Estimated by a model fitted to DFT

According to ML-HSE06, the Ga_{O}-F_{O} associate in cubic Y2O3 has an association energy ((F_{O}–Ga_{O})[2-] formed from F_{O}[-] + Ga_{O}[-], > 0 is attractive) of 0.71 eV. According to ML-HSE06, Ta on Zn's site next to a vacancy of Ga in InGaZnO4 (P2/m) (an ordered alloy) has an association energy ((Ta_{Zn}–Va_{Ga})[3+] formed from Ta_{Zn}[3+] + Va_{Ga}[0], > 0 is attractive) of 0.33 eV. According to ML-estimated HSE06, the Cl_{i}-Al_{Ti} associate in anatase TiO2 has an association energy (E_F at the CBM, > 0 is attractive) of 0.25 eV. According to ML-estimated HSE06, the H_{i}-Be_{i} associate in zincblende ZnS has an association energy (neutral pair from neutral constituents, > 0 is attractive) of 2.08 eV. At the estimated HSE06 level, Y on Hf's site next to interstitial Co in HfZrO4 (Pc) (an ordered alloy) shows an association energy (E_F at the CBM, > 0 is attractive) of 0.08 eV. At the estimated HSE06 level, the Ge_{Zn}-Al_{Zn} associate in B4 ZnO shows an association energy (E_F at the CBM, > 0 is attractive) of -0.02 eV. According to ML-HSE06, the Ga_{i}-Be_{i} associate in β-Ga2O3 (No. 12) has an association energy ((Be_{i}–Ga_{i})[5+] formed from Be_{i}[2+] + Ga_{i}[3+], > 0 is attractive) of -1.47 eV. According to ML-estimated HSE06, Ca on Si's site next to interstitial Na in α-quartz SiO2 (P3221) has an association energy (neutral pair from neutral constituents, > 0 is attractive) of 6.92 eV. According to surrogate HSE06, As on Si's site next to B on Si's site in 3C-SiC (F-43m) has an association energy (E_F at the VBM, > 0 is attractive) of 0.12 eV. According to estimated HSE06, the W_{Al}-B_{Al} associate in 2H-AlN has an association energy ((B_{Al}–W_{Al})[3+] formed from B_{Al}[0] + W_{Al}[3+], > 0 is attractive) of 0.35 eV. According to estimated HSE06, the F_{i}-S_{O} associate in bromellite (BeO) has an association energy (neutral pair from neutral constituents, > 0 is attractive) of 1.37 eV. At the estimated HSE06 level, the Va_{Ge}-Ti_{Ge} associate in α-quartz GeO2 shows an association energy ((Ti_{Ge}–Va_{Ge})[4-] formed from Ti_{Ge}[0] + Va_{Ge}[4-], > 0 is attractive) of 0.83 eV. At the surrogate HSE06 level, the I_{O}-Cl_{O} associate in bixbyite In2O3 (No. 206) shows an association energy ((Cl_{O}–I_{O})[4+] formed from Cl_{O}[+] + I_{O}[3+], > 0 is attractive) of -0.61 eV. According to ML-estimated HSE06, the Zn_{In}-Sr_{In} associate in CuAu-type In0.5Ga0.5As (ordered mixed crystal) has an association energy ((Sr_{In}–Zn_{In})[-] formed from Sr_{In}[-] + Zn_{In}[-] + h⁺, > 0 is attractive) of -0.01 eV. At the ML-predicted HSE06 level, the I_{Te}-Br_{Te} associate in sphalerite-type CdTe shows an association energy (neutral pair from neutral constituents, > 0 is attractive) of -0.07 eV. At the ML-estimated HSE06 level, the F_{i}-La_{Sn} associate in rutile SnO2 shows an association energy ((La_{Sn}–F_{i})[-] formed from La_{Sn}[-] + F_{i}[0], > 0 is attractive) of 0.77 eV. According to ML-estimated HSE06, the Be_{i}-Ti_{Al} associate in alpha-Al2O3 has an association energy ((Ti_{Al}–Be_{i})[2+] formed from Ti_{Al}[0] + Be_{i}[2+], > 0 is attractive) of 0.15 eV. At the surrogate HSE06 level, the Si_{Hf}-Fe_{Hf} associate in ferroelectric orthorhombic HfO2 shows an association energy ((Fe_{Hf}–Si_{Hf})[2+] formed from Fe_{Hf}[+] + Si_{Hf}[+], > 0 is attractive) of 0.16 eV. According to ML-HSE06, Pd on Si's site next to interstitial vanadium (V, which isn't a vacancy) in diamond cubic Si (Fd-3m) has an association energy (E_F at the VBM, > 0 is attractive) of 0.46 eV. At the surrogate HSE06 level, Hf on La's site next to Ti on La's site in hexagonal La2O3 (P-3m1) shows an association energy (neutral pair from neutral constituents, > 0 is attractive) of 0.79 eV. According to ML-predicted HSE06, the Be_{i}-Na_{Si} associate in ZrSiO4 (No. 141) has an association energy ((Na_{Si}–Be_{i})[0] formed from Na_{Si}[2-] + Be_{i}[2+], > 0 is attractive) of 2.76 eV. At the estimated HSE06 level, the Sc_{W}-I_{Se} associate in 2H-WSe2 shows an association energy ((I_{Se}–Sc_{W})[-] formed from I_{Se}[+] + Sc_{W}[2-], > 0 is attractive) of 1.09 eV. At the ML-HSE06 level, Cd on W's site next to interstitial Li in 2H-WS2 (P63/mmc) shows an association energy ((Cd_{W}–Li_{i})[0] formed from Cd_{W}[-] + Li_{i}[+], > 0 is attractive) of 0.69 eV. According to ML-HSE06, the Ti_{Ga}-Be_{Ga} associate in hexagonal GaN has an association energy (neutral pair from neutral constituents, > 0 is attractive) of 3.04 eV. According to estimated HSE06, the Va_{N}-Cd_{Si} associate in β-Si3N4 (No. 176) has an association energy ((Cd_{Si}–Va_{N})[-] formed from Cd_{Si}[2-] + Va_{N}[+], > 0 is attractive) of 3.67 eV. At the estimated HSE06 level, a complex of substitutional K on the Ti site and substitutional Sn on the Ti site in tetragonal strontium titanate (I4/mcm, No. 140) shows an association energy ((K_{Ti}–Sn_{Ti})[-] formed from K_{Ti}[-] + Sn_{Ti}[0], > 0 is attractive) of 0 eV. According to ML-estimated HSE06, the Zn_{Hf}-La_{Hf} associate in HfSiO4 (No. 141) has an association energy ((La_{Hf}–Zn_{Hf})[+] formed from La_{Hf}[+] + Zn_{Hf}[0], > 0 is attractive) of 0.83 eV. At the ML-HSE06 level, vanadium in an interstitial position neighboring Si incorporated on the Zr sublattice in monoclinic ZrO2 shows an association energy ((Si_{Zr}–vanadium_{i})[2+] formed from Si_{Zr}[0] + vanadium_{i}[2+], > 0 is attractive) of 1.1 eV. At the ML-HSE06 level, F on P's site next to Sn on In's site in zinc-blende InP (F-43m) shows an association energy (E_F at the CBM, > 0 is attractive) of 0.85 eV. At the estimated HSE06 level, Hf on Cu's site next to interstitial Cl in Cu2O (Pn-3m) shows an association energy (neutral pair from neutral constituents, > 0 is attractive) of 1.9 eV. At the ML-predicted HSE06 level, the Cl_{i}-Ta_{B} associate in c-BAs shows an association energy (E_F at midgap, > 0 is attractive) of 1.24 eV. At the ML-predicted HSE06 level, a complex of a substitutional Br impurity at the As site and a substitutional In impurity at the Ga site in zinc-blende GaAs shows an association energy (neutral pair from neutral constituents, > 0 is attractive) of 0.29 eV.